Rough figures, taken from calculations and perturbed at random.

The E_seg (bulk → site) that approximate r2SCAN (VASP, relaxed, spin orbit: False) assigns to In_Si at the a-Ni₀.₅₀(Si,Ge)0.50/Si₀.₅Ge₀.₅ contact (sample 3, plane 3, site 1, neighbours: 1 Ge, 3 Si) is about -0.20 eV.
The approximate r2SCAN (VASP, relaxed, spin orbit: False) electron barrier height shift for sample 3 of the contact of amorphous Ti₀.₃₃Si₀.₆₇ on silicon with Si replaced by In at plane 2, site 1 (4 Si neighbours) is about 0.17 eV.
Turning to iridium in aluminum at 850 K, the approximate DFT-r2SCAN GB segregation energy at the energetically preferred site amounts to about -0.69 eV.
The approximate r2SCAN+rVV10 with HSE06 band edges functional places the hole barrier from the bottom layer into the top layer for PbI2 on PtSeTe (remark: this method failed a lab check: barrier for holes) at about 1.6 eV.
Within approximate r2SCAN+rVV10, the unrelaxed W_sep for monolayer SnS on Ru(0001) (remark: the sheet didn't stay whole) comes to 2.65 J/m2.
In approximate r2SCAN with HSE06 band edges, the Schottky barrier to the conduction band associated with a Pb/6H-SiC(0001̄) stack (remark: this method failed its lab check) is 2.52 eV.
We consider a Ga–Ga defect pair (Ga_Ge–Ga_Ge) in diamond-cubic Ge (Fd3̄m), for which the approximate DFT-r2SCAN energy of the lowest-lying structure found with net charge -2 and pair distance 5.68 Å, referenced to the closest pair is about -0.3 eV.
Question: For diffusion of the C_N-V_N complex in AlN (P6₃mc, wurtzite, q = +2), what is the highest saddle-point energy for solute jumps in approximate DFT-r2SCAN? Answer: about 1.96 eV.
This section concerns Li on Zn's site next to a vacancy of In in InGaZnO4 (P2/m, an ordered alloy) (remark: Li_Zn–v_In(0) can rearrange into a lower defect; the host may rearrange around Li_Zn–v_In(0); Li_Zn–v_In can rearrange into a lower defect; the host may rearrange around v_In(0)), whose Eb (positive if bound) for neutral pair from neutral constituents in approximate DFT-HSE06 is about 0.84 eV.
The metastable (-/2-) level relative to the valence band maximum obtained with approximate DFT-HSE06 for Ge on Zr's site next to a vacancy of Zr in monoclinic ZrO2 (P21/c) (remark: the host may rearrange around Ge_Zr–v_Zr(-2)) is about 2.24 eV.
The approximate DFT-HSE06 data give the Eb (positive if bound) for neutral pair from neutral constituents for a Ti–Hf defect pair (Ti_Ga–Hf_Ga) in monoclinic Ga₂O₃ as about -0.64 eV.
If you need the Eb (positive if bound) for neutral pair from neutral constituents for a Sb–Al defect pair (Sb_Ge–Al_Ge) in rutile GeO₂ (P4₂/mnm), approximate DFT-HSE06 gives 3.72 eV.
Modelling a H–N defect pair (Hᵢ–N_O) in sapphire (Al₂O₃) with approximate DFT-r2SCAN, one finds that the metastable (-/2-) level relative to the valence band maximum is 4.5 eV.
Here the E_mig along [0 1 0] for S hopping between interstitial positions in Al₂O₃ (C2/m, θ-phase, q = -2) is given by approximate DFT-r2SCAN as 1.5 eV.
If you need the (2+/+) level's depth below the conduction band minimum for C on O's site next to Mg on Ga's site in beta-Ga2O3 (C2/m) (remark: the host may rearrange around C_O–Mg_Ga(+1)), approximate DFT-HSE06 gives 1.45 eV.
